- HfAsPO7 (C2/c): ML-r2SCAN static k value 8.5
- Ba4BiSbIF (I-4): ML-r²SCAN and r²SCAN+rVV10 static k value 15.6
- Rb3Mn3GeF13 (P1): ML-r²SCAN+U and HSE06 static k value 8.5
- NaGa3Te5 (R32): ML-r²SCAN and r²SCAN+rVV10 static k value 12.1
- Cs2KFe3Se4S2 (Ibam): ML-r²SCAN+rVV10 and HSE06 static k value 8.5
- CsKMo3O10 (P3): ML-r²SCANh static k value 9.6
- LaTaO4 (lanthanum orthotantalate) (P2/c): ML-HSE06 static k value 16.7
- YNbF6 (Fm-3m): ML-r²SCAN and HSE06 static k value 5.07